According to ML-r²SCAN+rVV10, Fm-3m ThP(100) on Pbca ZnAs(010) has a dipole-induced potential shift at the interface of -1.4 eV.
At the ML-r²SCAN+rVV10 level, Fm-3m Au(111) on R-3m CuAlO2(11-20) shows a dipole-induced potential shift at the interface of 1.0 eV.
At the ML-r²SCAN+rVV10 level, the barium hexafluorotitanate (01-12)/holmium nitride (100) interface shows a dipole-induced potential shift at the interface of 0.5 eV.
At the ML-r²SCAN+rVV10 level, Fm-3m ZrN(100) on C2/c Nb2O5(100) shows a dipole-induced potential shift at the interface of -3.0 eV.
At the ML-r²SCAN+rVV10 level, Cmcm ZrSi2(010) on Pnma LaBO3(011) shows a dipole-induced potential shift at the interface of 2.2 eV.
According to ML-r²SCAN+rVV10, the copper(110)/neodymium gallate (001) interface, fit 2 has a dipole-induced potential shift at the interface of 0.4 eV.
At the ML-r²SCAN+rVV10 level, the orthorhombic barium titanate (010)/HfGeTe4(010) interface shows a dipole-induced potential shift at the interface of -0.2 eV.
According to ML-r²SCAN+rVV10, Fm-3m MgS(100) on C2/m Sb2AsS2(20-1) has a dipole-induced potential shift at the interface of 0.0 eV.
At the ML-r²SCAN+rVV10 level, Fm-3m NaBr(100) on I-42d AgInS2(110) shows a dipole-induced potential shift at the interface of -1.1 eV.
According to ML-r²SCAN+rVV10, I41md NbAs(001) on R-3m Bi2Te2Se(0001) has a dipole-induced potential shift at the interface of -0.3 eV.
According to ML-r²SCAN+rVV10, Pmmn Cu3Sn(100) on P-4m2 InGaP2(001) [zincblende (100)] has a dipole-induced potential shift at the interface of 0.2 eV.
According to ML-r²SCAN+rVV10, the Ba5Ta4O15(0001)/boron phosphide (110) interface has a dipole-induced potential shift at the interface of -0.4 eV.
At the ML-r²SCAN+rVV10 level, I41/amd LuPO4(100) on R-3m RbLuS2(0001) shows a dipole-induced potential shift at the interface of 0.6 eV.
At the ML-r²SCAN+rVV10 level, Fm-3m CsF(100) on C2/c Bi2Se3O10(110), fit 2 shows a dipole-induced potential shift at the interface of -1.6 eV.
According to ML-r²SCAN+rVV10, the ditantalum nitride (0001)/ferroelectric orthorhombic hafnium oxide (110) interface has a dipole-induced potential shift at the interface of 2.2 eV.
According to ML-r²SCAN+rVV10, the KTbS2(10-14)/RbO(011) interface has a dipole-induced potential shift at the interface of 1.1 eV.
According to ML-r²SCAN+rVV10, Fm-3m CoSi2(111) on Pbcn MgNb2O6(100) has a dipole-induced potential shift at the interface of 2.4 eV.
According to ML-r²SCAN+rVV10, the titanium disilicide (111) [Fddd]/zinc diselenide (100) interface has a dipole-induced potential shift at the interface of -0.4 eV.
At the ML-r²SCAN+rVV10 level, R-3m Ba3P2O8(0001) on P63/mmc Sc2O2S(0001) shows a dipole-induced potential shift at the interface of -1.3 eV.
According to ML-r²SCAN+rVV10, P42/mnm CrO2(101) on P-3m1 La2O2S(0001) has a dipole-induced potential shift at the interface of 1.5 eV.
According to ML-r²SCAN+rVV10, the tin monoxide (001)/yttrium oxyorthogermanate (20-1) interface has a dipole-induced potential shift at the interface of 0.3 eV.
At the ML-r²SCAN+rVV10 level, Pm-3m LaPb3(110) on R-3c AlF3(10-14) shows a dipole-induced potential shift at the interface of -2.4 eV.
According to ML-r²SCAN+rVV10, the RbAgO(110)/rubidium bromide (100) interface has a dipole-induced potential shift at the interface of -0.6 eV.
At the ML-r²SCAN+rVV10 level, the barium oxide (100)/titanium disulfide (0001) interface shows a dipole-induced potential shift at the interface of -2.7 eV.